Estimated by a model fitted to DFT

monoclinic Ga2O3, O vacancy adjacent to one As atom in place of a host O atom
functional: ML-predicted HSE06
binding energy evaluated at mid-gap: 0.99 eV

m-ZrO2, vacancy on the Zr sublattice immediately neighbouring N at a site normally held by O
functional: estimated HSE06
binding energy (positive if they attract) (Fermi level at mid-gap): 0.99 eV

monoclinic HfO2, La_Hf-Mn_Hf pair
functional: estimated HSE06
energy gain upon La_Hf(0) + Mn_Hf(+1) → La_Hf–Mn_Hf(+1): 0.74 eV

alpha-SnO in P4/nmm, interstitial Mn directly beside a single H interstitial
functional: estimated HSE06
binding energy (positive if they attract) (between neutral defects): 0.25 eV

hexagonal BN, F_i defect in the first coordination shell of interstitial Ni
functional: ML-predicted HSE06
association energy for F_i(0) + Ni_i(+1) → F_i–Ni_i(+1): 2.49 eV

bulk 2H-WS2, Mg at a W site beside C in place of one W atom
functional: estimated HSE06
association energy for C_W(-1) + Mg_W(-1) → C_W–Mg_W(-2): 0.9 eV

wurtzite GaN in P63mc, S in place of one N atom next to a Ga vacancy
functional: ML-estimated HSE06
Fermi-level-dependent binding energy at the valence band's top: 1.11 eV

α-Al2O3, complex of an iron atom occupying an aluminum site and a Cu_i interstitial
functional: surrogate HSE06
binding energy when E_F lies at the conduction band's bottom: 0.65 eV

3C-SiC, Pd_C-Cl_i pair
functional: ML-estimated HSE06
binding energy (positive if they attract) (Pd_C(0) + Cl_i(+1) → Pd_C–Cl_i(+1)): 1.08 eV

bulk 2H-MoS2, Be_Mo substitution beside substitutional Al on the Mo sublattice
functional: estimated HSE06
complex binding energy, Al_Mo(-1) + Be_Mo(-1) → Al_Mo–Be_Mo(-2): 0.55 eV

crystalline InGaZnO4, with Ga and Zn ordered in rows, Si substituting for Ga next to Y substituting for Zn
functional: ML-estimated HSE06
neutral-state association energy: -0.16 eV

hafnon, HfSiO4, Nb_Si-Ti_Hf complex
functional: ML-HSE06
binding energy (positive if they attract) (Fermi level at mid-gap): 0.63 eV

diamond, S on C's site next to Ti on C's site
functional: ML-predicted HSE06
binding energy associated with S_C(+2) + Ti_C(0) → S_C–Ti_C(+2): 0.43 eV

fluorite CaF2, Al_Ca-Be_Ca pair
functional: surrogate HSE06
binding energy for all-neutral constituents: 0.79 eV

rhombohedral LaAlO3 in R-3c, Y substituting for La beside Y at a La site
functional: surrogate HSE06
energy lowering upon pairing, Y_La(+1) + Y_La(+1) → Y_La–Y_La(+2): 0.01 eV

anatase (TiO2), interstitial Cu beside Te on the O site
functional: surrogate HSE06
binding energy with pair and constituents neutral: 0.29 eV

α-quartz SiO2, Na interstitial paired with the Re_Si substitutional defect at nearest-neighbour distance
functional: surrogate HSE06
binding energy of the -2 complex: 0.81 eV

cubic Y2O3 in Ia-3, nearest-neighbor pair of strontium in place of one yttrium atom and boron at an yttrium site
functional: surrogate HSE06
binding energy (Fermi level at the conduction band's bottom): -0.2 eV

diamond-cubic Ge in Fd-3m, nearest-neighbor pair of interstitial hydrogen and iron on the germanium site
functional: ML-HSE06
energy lowering upon pairing, Fe_Ge(0) + H_i(+1) → Fe_Ge–H_i(+1): 0.55 eV

antiferrodistortive SrTiO3, B on Sr's site next to interstitial Ni
functional: ML-predicted HSE06
fixed-charge binding energy (q = +4): 0.72 eV

Cu2O in Pn-3m, substitutional Na on the Cu sublattice paired with Nb substituting for Cu
functional: ML-predicted HSE06
binding energy of the neutral pair: 0.16 eV

zircon, ZrSiO4, C_O-P_Zr complex
functional: ML-estimated HSE06
binding energy (positive if they attract) (Fermi level at the valence band's top): -0.48 eV

diamond cubic Si in Fd-3m, Si at an interstitial site and one C atom in an interstitial position on neighbouring sites
functional: ML-HSE06
binding energy (positive if they attract) (between neutral defects): 3.27 eV

bixbyite Sc2O3, one Te atom in place of a host O atom and the Ca-on-Sc substitution side by side
functional: ML-estimated HSE06
binding energy with the Fermi level at the conduction band's bottom: 0.06 eV